Values estimated by a neural network for materials that may not exist (not simulated directly).

| Compound | Symmetry | Case | Functional | Result |
|---|---|---|---|---|
| SrAlGeH | Pmn21 | at 300 K | ML-DFT-r2SCAN | median phonon lifetime (heat-carrying modes) 16 ps |
| SrAg4Ga | P6/mmm | - | ML-DFT-r2SCAN | density 7.6 g/cm³ |